orthorhombic Pt$_{3}$VN$_{8}$ (space group #47)
functional: ML-r2SCAN
crystallographic density D$_{x}$: 11 g/cm^3